PbHf0.25Ge0.75O3/K0.5Na0.5SbO3 on SrHfO3(001) by an ML model of a dielectric-dependent hybrid + SOC (remark: this method failed a lab check) => valence band discontinuity ΔEv (positive if higher in PbHf0.25Ge0.75O3) 1.03 eV
SrSnO3/LaSc0.75Lu0.25O3 on BaTiO3(001) by an ML model of a dielectric-dependent hybrid + SOC (remark: this method failed a lab check) => valence band discontinuity ΔEv (positive if higher in SrSnO3) -1.04 eV